Values estimated by a neural network for possibly hypothetical materials (not first-principles results)

Within ML-r2SCAN+rVV10 with HSE06 band edges, tetragonal BaSrTi₂O₆ (100) [perovskite (110)] covered by cubic Cu (111) (remark: this method failed a lab check) is found to have an n-type SBH of 0.11 eV.